Estimates, from a fitted model

# ML-estimated elastic constant c12 [gigapascals]; ML-estimated bulk modulus B [GPa]; ML-estimated Debye temperature [kelvin]; ML-estimated thermal conductivity [W/(m K)]
AuZn2, 95 108 219 99
In₀.₈Co₆.₃₂W₀.₇₄₈Mo₀.₁₃₂ [Pm3̄m], 150 187 378 14.0
In₂O [I4₁/amd], 40.3 46.9 213 14.3
TaBr, 28.3 31.5 148 3.25
KAgCl₂, 20.8 27.2 189 0.89
CeRuIn₅ [P4/mmm], 46.5 82 227 26.9
Ba₂Sn, 14.7 21.6 144 0.70
Mg₆Si₅Ge₂, 36.1 58 433 9.7
Nb₀.₂₇Cr₀.₇₃, 166 222 482 31.7
TeF₆, 4.23 8.8 179 1.91
LuNi₂O₂C [I4/mmm], 120 163 341 14.9
Rb2NaLaBr6, 10.0 14.8 143 0.57
Mo3C2, 201 327 616 22.5
K₄TiHg₁₄, 21.2 24.6 107 8.1
K₂TiBr₆, 12.3 14.8 146 0.61
Ba₂O, 11.8 15.9 124 5.4
KNaSeO4, 22.0 31.3 321 1.58